Estimates from a network trained on simulations for possibly hypothetical materials (not calculations)

ML-r2SCAN+rVV10 run on W (111) contact to single-layer InSe finished: unrelaxed W_sep = 4.38 J/m^2